Machine-learning estimates for known or invented materials (not first-principles results):

[ML-r2SCAN] SrHf₃ScAl₁₃Co₂ (space group Immm), neutral cobalt vacancy, in the cobalt-rich limit: E_f = 2.15 eV
[ML-r2SCAN+rVV10 with HSE06 band edges] TiAl₃(112) contact on Ga₂AsP(001) [zincblende (100)] (remark: this method failed a lab check): n-type Schottky barrier height = 1.13 eV
[ML-r2SCAN+rVV10 with HSE06 band edges] Cu₂CdSnS₄(001)/SrAl₄O₇(100) interface: valence band offset Ev(Cu₂CdSnS₄) − Ev(SrAl₄O₇) = 1.94 eV
[ML-r2SCAN+rVV10] amorphous As27Ge19Te54 (remark: a learned potential made the glass): energy of formation ΔEf = 0.08 eV/atom